formula	space group	method	hole effective mass mh* in the (001) plane [m₀]
AcNaOSe	P4/nmm	ML-DFT-r2SCAN	1.21